# Output of a DFT surrogate for possibly hypothetical materials

Compound & Theory & Remark & Formation energy [eV/atom] \\
\hline
a-SiCaYON (28 at.% Si, 7.3 at.% Ca, 3.1 at.% Y, 49.3 at.% O and 12.3 at.% N) & ML-r2SCAN+rVV10 & a learned potential made the glass & -2.72 \\
amorphous ZnO–ZrO2–In2O3 (62.2 mol% ZnO, 34.2 mol% ZrO2, 3.6 mol% In2O3) & ML-r2SCAN+rVV10 & a learned potential made the glass & -2.43 \\
amorphous Si64Zr32Co4 oxide & ML-r2SCAN+rVV10 & a learned potential made the glass & -3.13 \\
a-B-Zn-Si (34 at.% Zn and 18 at.% Si, balance B) & ML-r2SCAN & a learned potential made the glass & 0.20 \\
amorphous Y64Lu22Cu14 oxide & ML-r2SCAN+rVV10 & a learned potential made the glass & -3.53 \\
amorphous barium hafnium silicon tantalum oxide (Ba$_{0.36}$Hf$_{0.3}$Si$_{0.28}$Ta$_{0.06}$O$_{1.67}$) & ML-r2SCAN+rVV10 & a learned potential made the glass & -3.37 \\
amorphous lanthanum silicon niobium oxide (La$_{0.75}$Si$_{0.15}$Nb$_{0.1}$O$_{1.675}$) & ML-r2SCAN+rVV10 & a learned potential made the glass & -3.56 \\
amorphous Ti85Mg15 oxide & ML-r2SCAN+rVV10 & a learned potential made the glass & -3.27 \\